Crystal & Method & Remark & Electron barrier [eV] \\
\hline
IrSn$_2$ contact on Si(100), with Be segregation & ML-r2SCAN with HSE06 band edges & this method failed a lab check & 0.68 \\
Zr$_3$Au contact on 3C-SiC(100) & ML-r2SCAN with HSE06 band edges & this method failed a lab check & 0.30 \\
TiZn3 on Ge(001) & ML-r2SCAN with HSE06 band edges & this method failed a lab check & 0.45 \\
Zr$_2$Cu contact on AlN(0001) & ML-r2SCAN with HSE06 band edges & this method failed a lab check & 2.87 \\
V contact on 3C-SiC(100) & ML-r2SCAN with HSE06 band edges & this method failed a lab check & 0.20 \\
YPt$_3$ contact on diamond(110) & ML-r2SCAN with HSE06 band edges & this method failed a lab check & 4.14 \\
RhSn2 on CdTe(001) & ML-r2SCAN with HSE06 band edges & this method failed a lab check & 0.39 \\
W on AlGaN2(0001) & ML-r2SCAN with HSE06 band edges & this method failed a lab check & 1.56 \\
Gd3Si5 on 3C-SiC(001) & ML-r2SCAN with HSE06 band edges & this method failed a lab check; 4f levels left out & 0.28 \\
Pd$_2$Si contact on Ga$_2$AsP(001) & ML-r2SCAN with HSE06 band edges & this method failed a lab check & 1.21 \\
Hf$_2$Cu contact on O-terminated diamond(100) & ML-r2SCAN with HSE06 band edges & this method failed a lab check & 3.05 \\
PdSn contact on ZnO(000$\bar{1}$) & ML-r2SCAN with HSE06 band edges & this method failed a lab check & 0.37 \\
Zr$_2$Si contact on AlP(001) & ML-r2SCAN with HSE06 band edges & this method failed a lab check & 0.50 \\
Fe3Si on Si(110), with segregated Al & ML-r2SCAN with HSE06 band edges & this method failed a lab check & 0.44 \\
TaIr contact on InAlAs$_2$(110) & ML-r2SCAN with HSE06 band edges & this method failed a lab check & 0.43 \\
Pd$_5$B$_2$ contact on GaAs(100) & ML-r2SCAN with HSE06 band edges & this method failed a lab check & 0.72 \\
NbSn2 on Cd2SeTe(001) & ML-r2SCAN with HSE06 band edges & this method failed a lab check & 0.09 \\
TiPdGe contact on 3C-SiC(110) & ML-r2SCAN with HSE06 band edges & this method failed a lab check & 0.35 \\
YNi$_5$ contact on 4H-SiC(000$\bar{1}$) & ML-r2SCAN with HSE06 band edges & this method failed a lab check & 1.31 \\
PdCoO2 on Si(001), with segregated Al & ML-r2SCAN with HSE06 band edges & this method failed a lab check & 0.38 \\
ZrB$_2$ contact on GaN(10$\bar{1}$0) & ML-r2SCAN with HSE06 band edges & this method failed a lab check & 0.86 \\
RhBi$_2$ contact on Ge(110) & ML-r2SCAN with HSE06 band edges & this method failed a lab check & 0.63 \\
ScRe$_2$ contact on Ge(110) & ML-r2SCAN with HSE06 band edges & this method failed a lab check & 0.45 \\
Ga contact on diamond(110) & ML-r2SCAN with HSE06 band edges & this method failed a lab check & 4.32 \\